Q: What does ML-r²SCAN give for MgZrCu2O3 (space group P21/c) (at 300 K)?
A: The median mean free path Λ of thermal energy carriers is 12.6 nm.

Q: What does ML-r2SCAN+U give for Cd1 Li7 O12 Ti4 (space group Pmn21) (T = 300 K)?
A: The median mean free path Λ of thermal energy carriers is 28.6 nm.

Task: estimate the ML-r²SCAN result for Mg1 O6 Pt1 Y2 (space group P21/c) (T = 300 K).
Answer: median mean free path Λ of thermal energy carriers 49 nm

Q: What does ML-r²SCAN give for Pr4Sc2GaSe2O8 (space group C2) (at 300 K)?
A: The median mean free path Λ of thermal energy carriers is 25.3 nm.

Task: estimate the ML-r²SCAN result for Ga1 O3 Y1 (space group R-3c) (T = 300 K).
Answer: median mean free path Λ of thermal energy carriers 1.70 nm

Task: estimate the ML-r²SCAN result for Nd2MgSiO6 (space group R-3) (at 300 K).
Answer: median mean free path Λ of thermal energy carriers 5.0 nm

Q: What does ML-r²SCAN give for Ge3 O4 (space group P42/mbc) (T = 300 K)?
A: The median mean free path Λ of thermal energy carriers is 84 nm.

Q: What does ML-r2SCAN+rVV10 give for Ca2 In2 Se5 (space group P-3m1) (T = 300 K)?
A: The median mean free path Λ of thermal energy carriers is 37 nm.

Q: What does ML-r²SCAN give for B2 Cd1 F1 Na1 O6 Zn2 (space group P-31c) (T = 300 K)?
A: The median mean free path Λ of thermal energy carriers is 15.2 nm.

Q: What does ML-r²SCAN give for B4 Nb2 Np1 O16 Ta1 (space group R-3m) (T = 300 K)?
A: The median mean free path Λ of thermal energy carriers is 27.3 nm.

Q: What does ML-r²SCAN give for B2O3 (diboron trioxide) (space group Ia-3) (T = 300 K)?
A: The median mean free path Λ of thermal energy carriers is 10.5 nm.

Q: What does ML-r²SCAN give for Ca1 N4 Si2 Zn1 (space group Imm2) (T = 300 K)?
A: The median mean free path Λ of thermal energy carriers is 59 nm.